Machine-learning estimates, not calculations

Crystal; Theory; Work of separation [J/m²]
P-62m Pd2Si(10-10) on P4/mmm CoPt(101); estimated r2SCAN+rVV10; 3.48
Tm(10-10) (P63/mmc) deposited on Cu6Sn5(001) (C2/c); estimated r2SCAN+rVV10; 2.93